Machine-learning estimates, not calculations

{"compound": "Pm-3m NbRh3(100) on I41/a SrWO4(001)", "method": "ML-estimated r2SCAN+rVV10", "remark": "this method failed a lab check: work of separation", "ideal work of separation [J m-2]": 1.81}
{"compound": "R-3m Sb(0001) on Pm-3m YZn(111)", "method": "ML-estimated r2SCAN+rVV10", "ideal work of separation [J m-2]": 2.12}
{"compound": "Cs (100) on an YF3 (010) substrate", "method": "ML-estimated r2SCAN+rVV10", "remark": "this method failed a lab check: work of separation", "ideal work of separation [J m-2]": 0.34}
{"compound": "Pnnm Pd2B(010) on Pnma BaCl2(100)", "method": "ML-estimated r2SCAN+rVV10", "remark": "this method failed a lab check: work of separation", "ideal work of separation [J m-2]": 0.76}
{"compound": "MgBe2N2 (0001) on a CaPtF6 (01-12) substrate", "method": "ML-estimated r2SCAN+rVV10", "ideal work of separation [J m-2]": 0.88}
{"compound": "ScAl3 (110) on a Ni3Se2 (10-11) substrate", "method": "ML-estimated r2SCAN+rVV10", "ideal work of separation [J m-2]": 2.23}
{"compound": "Ni5Ge3 (110) on a SrO (100) substrate", "method": "ML-estimated r2SCAN+rVV10", "remark": "this method failed a lab check: work of separation", "ideal work of separation [J m-2]": 1.19}
{"compound": "P63/mmc C(0001) on R-3m Bi(01-12)", "method": "ML-estimated r2SCAN+rVV10", "ideal work of separation [J m-2]": 0.26}
{"compound": "Sr2Ru3O10 (10-1) on a CoSi2 (110) substrate", "method": "ML-estimated r2SCAN+rVV10", "ideal work of separation [J m-2]": 3.37}
{"compound": "YGa2 (0001) on a SiO2 (001) [P4_12_12] substrate", "method": "ML-estimated r2SCAN+rVV10", "remark": "this method failed a lab check: work of separation", "ideal work of separation [J m-2]": 2.89}
{"compound": "Co2FeAl (111) on a CaO (100) substrate", "method": "ML-estimated r2SCAN+rVV10", "remark": "this method failed a lab check: work of separation", "ideal work of separation [J m-2]": 1.45}
{"compound": "Sc5Ge3 (0001) on a SmSI (0001) substrate", "method": "ML-estimated r2SCAN+rVV10", "remark": "this method failed a lab check: work of separation", "ideal work of separation [J m-2]": 1.01}
{"compound": "Fd-3m NdMg2(111) on Pm-3m CoGa(111)", "method": "ML-estimated r2SCAN+rVV10", "ideal work of separation [J m-2]": 3.38}
{"compound": "Sr (001)/AlF3 (01−12)", "method": "ML-estimated r2SCAN+rVV10", "remark": "this method failed a lab check: a work of adhesion's change between two substrates", "ideal work of separation [J m-2]": 0.82}
{"compound": "KF (100) on a TaON (100) substrate", "method": "ML-estimated r2SCAN+rVV10", "ideal work of separation [J m-2]": 1}
{"compound": "Si (100) on a cubic LaAlO3 (100) substrate", "method": "ML-estimated r2SCAN+rVV10", "ideal work of separation [J m-2]": 2.4}
{"compound": "ZrRu (111) on an Au (110) substrate", "method": "ML-estimated r2SCAN+rVV10", "ideal work of separation [J m-2]": 3.72}
{"compound": "Rh (111) on a KMgF3 (100) substrate", "method": "ML-estimated r2SCAN+rVV10", "remark": "this method failed a lab check: work of separation", "ideal work of separation [J m-2]": 0.69}
{"compound": "HfH2 (101) on a NiAl (110) substrate", "method": "ML-estimated r2SCAN+rVV10", "ideal work of separation [J m-2]": 2.55}
{"compound": "Sb2Te (0001) on a Ru (0001) substrate", "method": "ML-estimated r2SCAN+rVV10", "ideal work of separation [J m-2]": 2.1}
{"compound": "Ag(001) on LiF(110) (rock salt structure)", "method": "ML-estimated r2SCAN+rVV10", "remark": "this method failed a lab check: a work of adhesion's change between two substrates", "ideal work of separation [J m-2]": 0.47}
{"compound": "Fe (110)/SnO2 (101)", "method": "ML-estimated r2SCAN+rVV10", "remark": "this method failed a lab check: a work of adhesion's change between two substrates", "ideal work of separation [J m-2]": 2.9}
{"compound": "Pm-3m HfIr3(100) on I-4 Ni3P(100)", "method": "ML-estimated r2SCAN+rVV10", "ideal work of separation [J m-2]": 4.45}
{"compound": "Zr2Se (100) on a Nb (110) substrate", "method": "ML-estimated r2SCAN+rVV10", "ideal work of separation [J m-2]": 2.89}
{"compound": "Pt2Ge (10-11) on a RuAl2 (111) substrate", "method": "ML-estimated r2SCAN+rVV10", "remark": "this method failed a lab check: work of separation", "ideal work of separation [J m-2]": 3.56}
{"compound": "Sc5Ge3 (10-10) on an AgBr (110) substrate", "method": "ML-estimated r2SCAN+rVV10", "remark": "this method failed a lab check: work of separation", "ideal work of separation [J m-2]": 2.17}
{"compound": "C2/m Ni3Sn4(100) on Pm-3m NbRh3(100)", "method": "ML-estimated r2SCAN+rVV10", "ideal work of separation [J m-2]": 3.88}
{"compound": "Cu6Sn5 (100) on a RbTmO2 (10-14) substrate", "method": "ML-estimated r2SCAN+rVV10", "remark": "this method failed a lab check: work of separation", "ideal work of separation [J m-2]": 0.92}
{"compound": "Bi2S3 (100) on an InGaSb2 (100) [zincblende (110)] substrate", "method": "ML-estimated r2SCAN+rVV10", "ideal work of separation [J m-2]": 0.34}
{"compound": "Mo3Ga (110) on a SrMoO4 (112) substrate", "method": "ML-estimated r2SCAN+rVV10", "remark": "this method failed a lab check: work of separation", "ideal work of separation [J m-2]": 1.5}
{"compound": "cubic NbN (100) on a hexagonal Co (10-11) substrate", "method": "ML-estimated r2SCAN+rVV10", "ideal work of separation [J m-2]": 2.8}
{"compound": "CuAl (11-2) on a NbB (010) substrate", "method": "ML-estimated r2SCAN+rVV10", "ideal work of separation [J m-2]": 3.84}